Machine-learning estimates, not calculations

Formula & Method & Ideal work of separation [J/m^2] \\
\hline
P-3m1 Ta$_{2}$C (01-11)/Im-3m Ta (111) & ML-r²SCAN+rVV10 & 4.12 \\
F-43m AlAs (100)/Pbca PdS$_{2}$ (001) & ML-r²SCAN+rVV10 & 0.64 \\